Approximate values: calculated results with some random noise added.

As for a Fe–vacancy defect pair ($\mathrm{Fe_{Ga}}$–$\mathrm{V_{N}}$) in α-gallium mononitride, the binding energy E$_b$ for ($\mathrm{Fe_{Ga}}$–$\mathrm{V_{N}}$)′ formed from $\mathrm{Fe_{Ga}}$′ + $\mathrm{V_{N}}^{×}$ (energy cost of separating the pair) with approximate r2SCAN comes out at 1.90 eV.
For a Li–vacancy defect pair ($\mathrm{Li_{Al}}$–$\mathrm{V_{N}}$) in wurtzite aluminium nitride, the approximate PBE0 binding energy E$_b$ for ($\mathrm{Li_{Al}}$–$\mathrm{V_{N}}$)′ formed from $\mathrm{Li_{Al}}$′′ + $\mathrm{V_{N}}^{•}$ (energy cost of separating the pair) is 2.07 eV.
Density functional theory with approximate HSE06 puts the binding energy E$_b$ for E$_F$ at the VBM (energy cost of separating the pair) for a N–H defect pair ($\mathrm{N_{C}}$–$\mathrm{H_{i}}$) in diamond (carbon) at about -0.24 eV.
We report the approximate HSE06 binding energy E$_b$ for E$_F$ at the VBM (energy cost of separating the pair) for a C–S defect pair ($\mathrm{C_{Si}}$–$\mathrm{S_{O}}$) in alpha-quartz silicon(IV) oxide (P3$_2$21) (remark: C_Si–S_O can rearrange into a lower defect; the host may rearrange around C_Si–S_O(+2); S_O(+2) may not be converged; the host may rearrange around S_O(+2)) as about 1.93 eV.
Going by approximate HSE06, the binding energy E$_b$ for E$_F$ at midgap (energy cost of separating the pair) for an Ag–H defect pair ($\mathrm{Ag_{Si}}$–$\mathrm{H_{i}}$) in diamond cubic elemental silicon should be about 1.3 eV.
The approximate HSE06 result for the binding energy E$_b$ for ($\mathrm{C_{O}}$–$\mathrm{F_{i}}$)′′′ formed from $\mathrm{C_{O}}$′′ + $\mathrm{F_{i}}$′ (energy cost of separating the pair) of a C–F defect pair ($\mathrm{C_{O}}$–$\mathrm{F_{i}}$) in m-hafnium(IV) oxide (remark: C_O–F_i can rearrange into a lower defect; F_i can rearrange into a lower defect) is 0.1 eV.
For a C–F defect pair ($\mathrm{C_{S}}$–$\mathrm{F_{S}}$) in molybdenite (moly disulfide) (P6$_3$/mmc), the binding energy E$_b$ for ($\mathrm{C_{S}}$–$\mathrm{F_{S}}$)′ formed from $\mathrm{C_{S}}$′ + $\mathrm{F_{S}}^{×}$ (energy cost of separating the pair) at the approximate HSE06 level of theory is 1.12 eV.
According to approximate PBE0, the binding energy E$_b$ for ($\mathrm{Al_{Ga}}$–$\mathrm{Li_{Ga}}$)′′ formed from $\mathrm{Al_{Ga}}^{×}$ + $\mathrm{Li_{Ga}}$′′ (energy cost of separating the pair) for an Al–Li defect pair ($\mathrm{Al_{Ga}}$–$\mathrm{Li_{Ga}}$) in β-gallium sesquioxide (C2/m) equals -0.35 eV.
